CoHfZr2 [P4/mmm] by ML-DFT-r2SCAN -> elastic constant (C66) 46.9 GPa
Zn2InYO5 [Aea2] by ML-DFT-r2SCAN -> elastic constant (C66) 61.1 GPa
RbCaZrF7 [P-1] by ML-r2SCAN+U shifted to the HSE06 gap -> onset of direct absorption at 10 per μm 9.06 eV
Mg2LaAsO6 [P21/c], at 300 K by ML-DFT-r2SCAN -> lattice thermal conductivity 3.7 W/(m K)
Sc2Ni5AlB2 [P4/mbm] by ML-DFT-r2SCAN -> reflectance (dip in reflectance) 40.9 %
Cs2Li7MgFe4O14 [Cmc21] by ML-r2SCAN+U -> Young's modulus 84 GPa
Cs4SrHfW2O11 [R-3] by ML-DFT-r2SCAN -> electron mass (along c) 3.2 m_e
Zr6Pd2Ag [Immm] by ML-DFT-r2SCAN -> reflectance (633 nm) 61.3 %
CdSnBi2 [Fm-3m] by ML-r2SCAN+rVV10 -> elastic constant (C12) 43 GPa
Ca11Al14CuB7Ru14 [C222] by ML-DFT-r2SCAN -> lowest plasmon 15.3 eV
Ti4AlC3 [P63/mmc] by ML-DFT-r2SCAN -> mean interband ε2 from 800 to 2500 nm 26.7
InBrCl [R-3m] by ML-r2SCAN + SOC -> r2SCAN gap with the coupling 2.53 eV